Estimated by a model fitted to DFT

Crystal	Theory	Remark	Interfacial work of separation [J m-2]
IrO2(100) on top of hexagonal YSi2(11-20)	ML-r²SCAN+rVV10	-	3.6
V(100) on top of CuSe2(001)	ML-r²SCAN+rVV10	-	4.2
InPO4(011) on top of YTaO4(001)	ML-r²SCAN+rVV10	-	1.5
Ta(100) on top of Bi2O2Se(103)	ML-r²SCAN+rVV10	this method failed a lab check: work of separation	3.2
I4/mmm MoSi2(001) on I222 Ag2BaSnS4(001)	ML-r²SCAN+rVV10	this method failed a lab check: work of separation	1.2
spinel-type ZnAl2O4(001) with a CuZn(110) overlayer	ML-r²SCAN+rVV10	this method failed a lab check: a work of adhesion's change between two substrates	0.9
GaP(111)B on top of hexagonal ZnS(0001)B	ML-r²SCAN+rVV10	-	0.5
Cu(111) on top of OsP2(010)	ML-r²SCAN+rVV10	this method failed a lab check: work of separation	2.7
CaZn2As2(10-11) on top of RbLaS2(0001)	ML-r²SCAN+rVV10	-	0.2
Cr3C(011) on top of TlCl(110)	ML-r²SCAN+rVV10	this method failed a lab check: work of separation	1.5
rock salt-type LiF(001) with a Cu(111) overlayer	ML-r²SCAN+rVV10	this method failed a lab check: a work of adhesion's change between two substrates	0.4
Fm-3m CaO(100) on P2/c ScNbO4(11-1)	ML-r²SCAN+rVV10	-	0.8
ZrMo2O8(001) on top of PdSe2(001)	ML-r²SCAN+rVV10	-	0.3
I4/m Hf5Te4(100) on R-3m SrSn2As2(0001)	ML-r²SCAN+rVV10	-	0.4
C(001) (diamond type) with a Hf(0001) overlayer	ML-r²SCAN+rVV10	this method failed its lab check	4.6
LuRh2(111) on top of VIr3(100)	ML-r²SCAN+rVV10	-	5.4
P21/m NbSe3(001) on P4mm BaTiO3(110)	ML-r²SCAN+rVV10	this method failed a lab check: work of separation	0.6
P4/nmm Bi2OS2(001) on P4/nmm SnO(001)	ML-r²SCAN+rVV10	-	0.5
cubic BN(110) on top of Cu2SiSe3(010)	ML-r²SCAN+rVV10	-	0.3
Cmcm BaZnOS(110) on Cc Cu2SnS3(010)	ML-r²SCAN+rVV10	-	1
β-Co(111) on top of NbC(100)	ML-r²SCAN+rVV10	-	3.3
CaAg(001) on top of HoTl(110)	ML-r²SCAN+rVV10	-	1.6
P63/mmc Nb2GaC(0001) on Pnnm OsSb2(010)	ML-r²SCAN+rVV10	this method failed a lab check: work of separation	3.2
PbBi2S4(001) on top of Na2Se(111)	ML-r²SCAN+rVV10	-	0.3
Ti6O(0001) on top of Rb2Se(111)	ML-r²SCAN+rVV10	this method failed a lab check: work of separation	0.7
C2/m TaSb2(20-1) on I4/mmm Ba2ZrO4(110)	ML-r²SCAN+rVV10	this method failed a lab check: work of separation	1
Cu(100) on top of CuGaS2(103)	ML-r²SCAN+rVV10	this method failed a lab check: work of separation	1.7
Pt2Si(100) on top of YPd3(111)	ML-r²SCAN+rVV10	-	3.1
Ru(10-11) on top of MgB2(10-11)	ML-r²SCAN+rVV10	-	4.3
LuRh2(110) on top of Gd3GaO6(110)	ML-r²SCAN+rVV10	this method failed a lab check: work of separation	2.1
Fm-3m Rh2P(110) on Pm-3m LuMg(100)	ML-r²SCAN+rVV10	-	4
Pm-3m ScPt3(100) on P4/mmm NbIr(101)	ML-r²SCAN+rVV10	-	4.5